Surrogate-model predictions for possibly hypothetical materials

formula	symmetry	functional	predicted E_gap [eV]
Sr3YbRhO6	R-3c	ML-DFT-r2SCAN	0.57